Surrogate-model predictions for materials that may not exist:

Q: What does ML-r2SCAN+rVV10 give for the Ti<sub>5</sub>P<sub>2</sub>Te<sub>4</sub> bilayer (remark: this method failed a lab check)?
A: The work of separation W<sub>sep</sub> is 0.38 J m-2.